Estimates for ideal, clean interfaces

| Crystal | Theory | Remark | Work of separation per unit area [J/m²] |
|---|---|---|---|
| Pm-3m SrTl(100) on Im-3m Ir3Ge7(100) | ML-predicted r2SCAN+rVV10 | - | 2.17 |
| film of cubic SrN2O6(110) on cubic ZnS(110) | ML-predicted r2SCAN+rVV10 | - | 0.34 |
| film of cubic YPt3(100) on orthorhombic PtO2(010) | ML-predicted r2SCAN+rVV10 | this method failed a lab check: work of separation | 3.85 |
| film of tetragonal Sr2Nb5O9(001) on tetragonal Hf2Si(101) | ML-predicted r2SCAN+rVV10 | - | 2.12 |
| film of cubic CoGa(110) on α-SrTa2O6(100) | ML-predicted r2SCAN+rVV10 | this method failed a lab check: work of separation | 0.7 |
| film of monoclinic TaSe3(10-2) on cubic Nb3Ge(110) | ML-predicted r2SCAN+rVV10 | - | 2.37 |
| film of cubic YPt3(111) on SiO2(101) (P4_12_12) | ML-predicted r2SCAN+rVV10 | this method failed a lab check: work of separation | 2.49 |
| P63/mmc MnAs(10-10) on R-3m Bi4Se3(0001) | ML-predicted r2SCAN+rVV10 | - | 0.51 |
| film of L12 NbRh3(100) on bcc Cs(100) | ML-predicted r2SCAN+rVV10 | - | 1.38 |
| film of tetragonal Nb4O5(100) on C15 HfMo2(111) | ML-predicted r2SCAN+rVV10 | - | 4.19 |
| film of fcc Pt(110) on tetragonal MnPd(101) | ML-predicted r2SCAN+rVV10 | - | 4.93 |
| film of tetragonal Ba2CaWO6(101) on hexagonal BN(0001) | ML-predicted r2SCAN+rVV10 | - | 0.39 |